Crystal & Method & Remark & Result \\
\hline
AlAsP (P content 56.25%)/GaAsP (P content 37.5%) heterojunction (substrate: GaAs(001)) & ML-HSE06 + spin-orbit coupling & this method failed a lab check & valence-band edge of the first layer above that of the second layer -0.66 eV \\
non-crystalline Fe0.54B0.28Co0.18 & ML-DFT (r2SCAN) & a learned potential made the glass & density 7.42 g/cm³ \\